Rough figures, taken from calculations and perturbed at random

polar orthorhombic HfO2, nearest-neighbor pair of a vacant O site and a missing Hf atom by approximate HSE06 (remark: v_Hf(-4) may not be converged; v_Hf can rearrange into a lower defect) -> association energy for v_Hf(-4) + v_O(+1) → v_Hf–v_O(-3) 1.32 eV